## monoclinic SrFeSi2O6 in C2/c, monoclinic
ML-r²SCAN results
spontaneous magnetization: 0.000 T

## Cs2Sc2Sb2O7 in Ama2
ML-r²SCAN + SOC results
electronic band gap at the r2SCAN+SOC level: 3.60 eV

## orthorhombic BaC3N2 in Cmmm, orthorhombic
ML-r²SCAN results
reflectance R (hν < E_g): 0.080

## rhombohedral MnTe6O13 in R-3, rhombohedral
ML-r²SCAN results
in-plane (ab) electron effective mass: 4.1 m_0

## tetragonal Ba2SrAg6Se6 in P42/mmc, tetragonal
ML-r²SCAN+rVV10 and r²SCAN results
Fröhlich coupling constant α for electrons: 0.99

## cubic Hg4OBr6 in Pm-3m, cubic
ML-HSE06 results
linear birefringence: 0.000

## orthorhombic Ag2Cu3Zn4 in Cmce, orthorhombic
ML-r²SCAN results
reflectivity at 550 nm: 72.7 %

## Si6H8N2O2 in P21/c
ML-r²SCAN+rVV10 shifted to the HSE06 gap results
photon energy hν at the 1 per micron onset of direct absorption: 4.47 eV

## monoclinic MnCo3Sb4 in P2/m, monoclinic
ML-r²SCAN results
spin polarization at the Fermi level: 4 %

## triclinic C2H8Cl2N4O2Zn in P-1, triclinic
ML-r²SCAN+rVV10 shifted to the HSE06 gap results
optical anisotropy Δn (589 nm): 0.129

## tetragonal CaAg2Se2 in I41/amd, tetragonal
ML-r²SCAN results
atomization energy per atom with SOC: 3.48 eV per atom

## Ca5Mg6Sc2Zn5 in P3m1
ML-r²SCAN results
reflectivity at 633 nm: 65.9 %